Values estimated by a neural network for materials that may not exist (not simulated directly).

With ML-DFT-r2SCAN, we obtain for Ir3Rh2Pd [P4/mmm] a predicted electronic band gap of 0.00 eV.
With ML-DFT-r2SCAN, we obtain for an AuMo6Te6(111) slab [C2/m] a work function of 4.95 eV.
With ML-r2SCAN+rVV10, we obtain for amorphous C39Co31Al30 oxide (remark: a learned potential made the glass) a gravimetric density of 3.46 g cm⁻³.
With ML-DFT-r2SCAN, we obtain for Mn6Te3Se2S [C2/m] a formation energy per atom of -0.72 eV/atom.
With ML-DFT-HSE06, we obtain for Ag2CuFeO4 [C2/m] a predicted electronic band gap of 1.22 eV.
With ML-r2SCAN+rVV10, we obtain for Ba2MgSbN [P2_1/m] a predicted electronic band gap of 0.86 eV.
With ML-r2SCAN+rVV10, we obtain for bilayer PtTeI2 (remark: this method failed a lab check) an interlayer separation energy of 0.291 J/m².
With ML-DFT-r2SCAN, we obtain for a dilute Si solute in Co [Fm-3m] a heat of solution with respect to the pure elemental solute of -1.11 eV.
With ML-r2SCAN with HSE06 band edges, we obtain for a CaGe/InP(001) Schottky junction (remark: this method failed a lab check) an electron Schottky barrier of -0.01 eV.
Calculations on a NbRh3/InP(001) Schottky junction with ML-r2SCAN with HSE06 band edges (remark: this method failed a lab check) yield an electron Schottky barrier of 0.43 eV.
With ML-r2SCAN+U, we obtain for HgGaOsO6 [P312] an electron band mass of 1.68 m_0.
With ML-r2SCAN+rVV10, we obtain for bilayer TaCoTe4 (remark: this method failed a lab check) an interlayer separation energy of 0.357 J/m².